ML estimates for real and hypothetical materials (not calculations)

As1 Ca1 O11 Ta3 (P-1) by ML-r2SCAN => CBM effective mass 1.1 m₀
Be2 Hg1 O6 Si1 Zn1 (P2/m) by ML-r2SCAN => CBM effective mass 0.5 m₀
F8 Li2 Na1 Ti1 (P2/m) by ML-r2SCAN => CBM effective mass 17 m₀
Al2 La6 O1 (Fm-3m) by ML-r2SCAN => average linear thermal expansivity at T = 300 K 12 ppm/K
I1 In2 Na7 O10 (C2/m) by ML-r2SCAN => electronic dielectric constant 3.1
amorphous germanium-arsenic-tellurium-sulfur (17 at.% Ge, 11 at.% As, 14 at.% Te and 58 at.% S) by ML-HSE06 (remark: a learned potential made the glass) => predicted electronic band gap ignoring tail states 2.5 eV
Cu5SiAsS7 (P21), neutral Si vacancy, Si-rich by ML-r²SCAN+rVV10 => formation enthalpy 4.0 eV
CoAl(110) on AlN(10−10) (wurtzite structure) by ML-r²SCAN+rVV10 with HSE06 band edges => electron barrier height 3.1 eV